Surrogate-model predictions

formula; theory; remark; ideal work of separation [J m-2]
I41md TaAs(001) on P4/mmm TaRu(101); estimated r²SCAN+rVV10; -; 4.79
AuZn (110) [Pm-3m] grown on NaI (100) [Fm-3m]; estimated r²SCAN+rVV10; this method failed a lab check: work of separation; 0.41
Bi2Te2Se (0001) [R-3m] grown on AlN (11-20) [P63mc]; estimated r²SCAN+rVV10; -; 0.46
Mg2Ge (110) [Fm-3m] grown on MoTe2 (0001) [P63/mmc]; estimated r²SCAN+rVV10; -; 0.42
HoS (100) [Fm-3m] grown on K2S (111) [Fm-3m]; estimated r²SCAN+rVV10; this method failed a lab check: work of separation; 0.34
ZrO2 (110) [Pca21] grown on MgTe (11-20) [P63mc]; estimated r²SCAN+rVV10; -; 0.93
Zn (10-10) [P63/mmc] grown on YSF (0001) [P63/mmc]; estimated r²SCAN+rVV10; this method failed a lab check: work of separation; 0.39
TmTl (110) [Pm-3m] grown on Co2Si (100) [Pnma]; estimated r²SCAN+rVV10; -; 3.49
Fm-3m Co(111) on Fm-3m SnF3(100); estimated r²SCAN+rVV10; this method failed a lab check: work of separation; 0.46
Ba2Nb5O9 (001) [P4/mmm] grown on Sr (10-11) [P63/mmc]; estimated r²SCAN+rVV10; -; 2.1
CaMg2As2 (10-11) [P-3m1] grown on HfZrO4 (101) [P-1] [baddeleyite (-101)]; estimated r²SCAN+rVV10; -; 1.33
C2/m Pt3Si(11-1) on R-3m MgB9N(0001); estimated r²SCAN+rVV10; this method failed a lab check: work of separation; 3.86